Output of a DFT surrogate for real and hypothetical materials (not simulated directly)

[ML-DFT (r2SCAN)] trigonal IrO₆SnSr (P3̄1c): vibrational Helmholtz free energy at 298 K = 35 meV per atom
[ML-r2SCAN+U] weberite-type Ag₂F₇GaMg: κ_min = 1.0 W/m·K
[ML-DD-RSH-CAM] cubic AsCa₃Cl₃ (Pm3̄m), Sn substituting for As (remark: further charges may be stable): (0/-) acceptor level below the conduction band = 1.7 eV
[ML-DFT (r2SCAN)] cubic GeO₆Sr₂Ta (Fm3̄m), neutral vacancy on the O sublattice: total magnetic moment difference (cell with one vacancy minus perfect cell) = 0.01 μ_B